Within ML-r2SCAN, Al2CdO4 (I-4) is found to have a r2SCAN-BTE orientationally averaged lattice thermal conductivity at 300 K in the isotopically pure limit of 8.3 W m⁻¹ K⁻¹.